Values estimated by a neural network for possibly hypothetical materials

ML-HSE06 hybrid DFT run on triclinic FeVO4·Li2O (P-1), (10-1) face, from the bulk band edges finished: E_vac − E_VBM = 7.47 eV
ML-HSE06 hybrid DFT run on orthorhombic NdAuOSe (Cmme), (111) face, from the bulk band edges (remark: 4f levels left out) finished: E_vac − E_VBM = 4.91 eV